Approximate values from a learned model for real and hypothetical materials:

With ML-HSE06 with spin–orbit coupling, we obtain for the GaSb/Cd$_{0.9375}$Mg$_{0.0625}$S$_{0.75}$Te$_{0.25}$ heterojunction on a (001) AlSb substrate (remark: this method failed a lab check) a valence band offset E$_{v}$(first layer) − E$_{v}$(second layer) of 1.31 eV. With ML-HSE06 with spin–orbit coupling, we obtain for In0.6875Ga0.3125As/In0.125Al0.875As0.6875P0.3125 on GaSb(001) (remark: this method failed a lab check) a valence band offset E$_{v}$(first layer) − E$_{v}$(second layer) of 0.28 eV. Calculations on the In$_{0.3125}$Ga$_{0.6875}$As$_{0.75}$Sb$_{0.25}$/GaSb$_{0.5}$As$_{0.5}$ heterojunction on a (001) InP substrate with ML-HSE06 with spin–orbit coupling (remark: this method failed a lab check) yield a valence band offset E$_{v}$(first layer) − E$_{v}$(second layer) of -0.10 eV. With ML-HSE06 with spin–orbit coupling, we obtain for the Ge$_{0.875}$Si$_{0.125}$/Zn$_{0.8125}$Mg$_{0.1875}$S$_{0.875}$Te$_{0.125}$ heterojunction on a (001) Si$_{0.75}$Ge$_{0.25}$ substrate (remark: this method failed a lab check) a valence band offset E$_{v}$(first layer) − E$_{v}$(second layer) of 1.74 eV. Calculations on Si0.03125Ge0.96875/Ge on Si(001) with ML-HSE06 with spin–orbit coupling (remark: this method failed a lab check) yield a valence band offset E$_{v}$(first layer) − E$_{v}$(second layer) of -0.04 eV. Calculations on the GaSb/Ga$_{0.875}$Al$_{0.125}$Sb heterojunction on a (110) InAs$_{0.025}$P$_{0.975}$ substrate with ML-HSE06 with spin–orbit coupling (remark: this method failed a lab check) yield a valence band offset E$_{v}$(first layer) − E$_{v}$(second layer) of 0.06 eV. Calculations on Si0.09375Ge0.84375Sn0.0625/Hg0.0625Zn0.9375S0.4375Se0.375Te0.1875 on Si(001) with ML-HSE06 with spin–orbit coupling (remark: this method failed a lab check) yield a valence band offset E$_{v}$(first layer) − E$_{v}$(second layer) of 1.34 eV. With ML-HSE06 with spin–orbit coupling, we obtain for the In$_{0.1875}$Al$_{0.125}$Ga$_{0.6875}$As/MgSe$_{0.0625}$S$_{0.9375}$ heterojunction on a (001) GaAs substrate (remark: this method failed a lab check) a valence band offset E$_{v}$(first layer) − E$_{v}$(second layer) of 2.44 eV.